crystal  space group  functional  result
LaAuSn  P63/mmc  ML-r2SCAN meta-GGA  resistivity at 300 K 70 μΩ cm
Gd₅In₃IrPd  #194  ML-r2SCAN meta-GGA  plasma frequency 2.42 eV
ZnInAsTe  Pmn21  ML-r2SCAN meta-GGA  electronic permittivity 9.9
(011)-oriented Rh₃Ge₄ surface  #62  ML-r2SCAN meta-GGA  work function 4.62 eV